Estimates, from a fitted model

Columns: ML-estimated band gap [eV]; ML-estimated thermal conductivity [W/(cm K)]; ML-estimated melting point [K]
K0.65Li0.35Br | 7.0, 0.0135, 831
C₁₆S₁₂I₇Br₈ | 2.2, 0.0147, 475
Li₀.₇₅Rb₀.₂₅Br (lithium rubidium bromide) | 6.9, 0.0099, 815
Rb₁.₅₆Ni₀.₄₅Ti₇.₅₅O₁₆ (rubidium nickel titanium oxide) | 2.7, 0.0202, 1774
LiLu₀.₅Al₀.₅O₂ (lithium lutetium aluminum oxide) | 6.6, 0.0457, 1908
Yb3AlS6 | 2.3, 0.0160, 1717
Cs₀.₉₅Li₀.₀₅F (cesium lithium fluoride) | 9.6, 0.0065, 899
SrGa2GeTe6 | 0.8, 0.0064, 984